crystal, theory, remark, estimated E_g (Tauc) [eV]
amorphous Ge34Ga9Se40Te17, ML-r²SCAN with HSE06's shift, a learned potential made the glass; this method failed a lab check, 0.89
amorphous Ba0.57Mg0.43O, ML-r²SCAN with HSE06's shift, a learned potential made the glass; this method failed a lab check, 3.94